Learned estimates of DFT results for materials that may not exist (not simulated directly)

Formula  Method  Valence offset (film less substrate) [eV]
P2/c InNbO4(110) on Pnma Ba3GeO(010)  ML-r2SCAN+rVV10 with HSE06 band edges  -4.13
cubic Si (100) with a cubic CeO$_{2}$ (110) overlayer, coincidence cell 4  ML-r2SCAN+rVV10 with HSE06 band edges  -2.26
tetragonal AlInAs$_{2}$ (001) [zincblende (100)] with a cubic CdTe (110) overlayer  ML-r2SCAN+rVV10 with HSE06 band edges  -0.32
cubic HfO$_{2}$ (111) with a rhombohedral MgAl$_{2}$Se$_{4}$ (0001) overlayer  ML-r2SCAN+rVV10 with HSE06 band edges  2.40